Surrogate-model predictions

Formula; System; Functional; Remark; Transition level above valence band (+7/+5) [eV]
m-HfO2; P incorporated on the O sublattice neighboring Ti incorporated on the Hf sublattice; surrogate HSE06 hybrid DFT; shallow levels aren't counted; 1.13